# Neural-network predictions for possibly hypothetical materials (not first-principles results)

P4/nmm InBi(001) on F-43m SiGe(110); ML-r²SCAN+rVV10 with HSE06 band edges (remark: this method failed a lab check); Schottky barrier to the conduction band 0.82 eV
Ccce AuSn4(001)/Pnnm In4Se3(100) interface; ML-r²SCAN+rVV10 with HSE06 band edges (remark: this method failed a lab check); Schottky barrier to the conduction band 0.20 eV
Pm-3m NiAl(110)/R-3m Sb2Te2Se(0001) interface; ML-r²SCAN+rVV10 with HSE06 band edges (remark: this method failed a lab check); Schottky barrier to the conduction band -0.23 eV
P63/mmc Ti3Al(10-10) on P4/nmm TmOI(001); ML-r²SCAN+rVV10 with HSE06 band edges (remark: this method failed a lab check; 4f levels left out); Schottky barrier to the conduction band 0.64 eV
P63/mmc Ho(10-10) on Pnma GdGaO3(001); ML-r²SCAN+rVV10 with HSE06 band edges (remark: this method failed a lab check; 4f levels left out); Schottky barrier to the conduction band 1.69 eV
P-31m Ta2N(10-10) on Amm2 BaTiO3(100); ML-r²SCAN+rVV10 with HSE06 band edges (remark: this method failed a lab check); Schottky barrier to the conduction band 0.30 eV
Pa-3 PdAs2(100)/Fm-3m KCl(100) interface; ML-r²SCAN+rVV10 with HSE06 band edges (remark: this method failed a lab check); Schottky barrier to the conduction band 4.00 eV
Pm-3n W(110) on Fm-3m SrO(100), fit 2; ML-r²SCAN+rVV10 with HSE06 band edges (remark: this method failed a lab check); Schottky barrier to the conduction band 0.81 eV
Pnma IrSi(010)/P63/mmc SrAgP(10-10) interface; ML-r²SCAN+rVV10 with HSE06 band edges (remark: this method failed a lab check); Schottky barrier to the conduction band 1.00 eV
Fm-3m Au(100)/Pmc21 InGaN2(010) [wurtzite (10-10)] interface; ML-r²SCAN+rVV10 with HSE06 band edges (remark: this method failed a lab check); Schottky barrier to the conduction band 0.43 eV
Fm-3m TiN(100) on Fm-3m K2O(110); ML-r²SCAN+rVV10 with HSE06 band edges (remark: this method failed a lab check); Schottky barrier to the conduction band 0.31 eV
P63/mmc Ti2GaN(0001)/I-42d AgAlTe2(110) interface; ML-r²SCAN+rVV10 with HSE06 band edges (remark: this method failed a lab check); Schottky barrier to the conduction band 0.65 eV
Pm-3m ZrRu(110) on P63/mmc CaIn2P2(10-10); ML-r²SCAN+rVV10 with HSE06 band edges (remark: this method failed a lab check); Schottky barrier to the conduction band 1.29 eV
P6/mmm AlB2(0001)/P42/nmc ZrO2(001) interface; ML-r²SCAN+rVV10 with HSE06 band edges (remark: this method failed a lab check); Schottky barrier to the conduction band 0.90 eV
P63/mmc NbSe2(0001)/Pnnm PtO2(110) interface; ML-r²SCAN+rVV10 with HSE06 band edges (remark: this method failed a lab check); Schottky barrier to the conduction band 0.74 eV
Fm-3m LaMg3(110)/R3m GeTe(11-20) interface; ML-r²SCAN+rVV10 with HSE06 band edges (remark: this method failed a lab check); Schottky barrier to the conduction band 0.43 eV
Fm-3m TiC(100)/R-3m LiCoO2(0001) interface; ML-r²SCAN+rVV10 with HSE06 band edges (remark: this method failed a lab check); Schottky barrier to the conduction band 2.45 eV
P63/mmc Cr2AlC(0001)/F-43m GaSb(100) interface; ML-r²SCAN+rVV10 with HSE06 band edges (remark: this method failed a lab check); Schottky barrier to the conduction band 0.59 eV
I4/mmm Mn2Au(001)/Pnma SrSnO3(010) interface; ML-r²SCAN+rVV10 with HSE06 band edges (remark: this method failed a lab check); Schottky barrier to the conduction band 0.20 eV
Im-3m Fe(110)/P63/mmc ScAl3C3(0001) interface; ML-r²SCAN+rVV10 with HSE06 band edges (remark: this method failed a lab check); Schottky barrier to the conduction band 0.68 eV
Fm-3m Pt(100) on Pna21 MgGeN2(100); ML-r²SCAN+rVV10 with HSE06 band edges (remark: this method failed a lab check); Schottky barrier to the conduction band 2.24 eV
Fm-3m Pt(111)/R-3 In6WO12(12-3-1) interface; ML-r²SCAN+rVV10 with HSE06 band edges (remark: this method failed a lab check); Schottky barrier to the conduction band 0.99 eV
Imm2 Cu2SnTe3(101)/Fm-3m BaF2(111) interface; ML-r²SCAN+rVV10 with HSE06 band edges (remark: this method failed a lab check); Schottky barrier to the conduction band 3.52 eV
Cmcm CaAg(111)/Pnna SnWO4(010) interface; ML-r²SCAN+rVV10 with HSE06 band edges (remark: this method failed a lab check); Schottky barrier to the conduction band -0.01 eV
P4/mmm TiAl(101) on Fm-3m K2O(111); ML-r²SCAN+rVV10 with HSE06 band edges (remark: this method failed a lab check); Schottky barrier to the conduction band 2.51 eV
Cmcm NbB(010)/I4/mcm Ba3SiO5(001) interface; ML-r²SCAN+rVV10 with HSE06 band edges (remark: this method failed a lab check); Schottky barrier to the conduction band 2.08 eV
P21/c Pt5Se4(001) on Cmcm InI(111); ML-r²SCAN+rVV10 with HSE06 band edges (remark: this method failed a lab check); Schottky barrier to the conduction band 1.19 eV
P63/mmc Zr(0001) on Fm-3m CaO(100); ML-r²SCAN+rVV10 with HSE06 band edges (remark: this method failed a lab check); Schottky barrier to the conduction band 0.96 eV
Pbcn W2C(010) on Fd-3m C(110); ML-r²SCAN+rVV10 with HSE06 band edges (remark: this method failed a lab check); Schottky barrier to the conduction band 4.33 eV
Im-3m Na(110)/I-42d AgAlSe2(101) interface, fit 4; ML-r²SCAN+rVV10 with HSE06 band edges (remark: this method failed a lab check); Schottky barrier to the conduction band 0.33 eV
Pm-3m PdCu3(111)/Pbcm CaNb2O4(010) interface; ML-r²SCAN+rVV10 with HSE06 band edges (remark: this method failed a lab check); Schottky barrier to the conduction band 2.09 eV
Cmc21 WP2(111)/Pnnm FeP2(001) interface, fit 4; ML-r²SCAN+rVV10 with HSE06 band edges (remark: this method failed a lab check); Schottky barrier to the conduction band 0.68 eV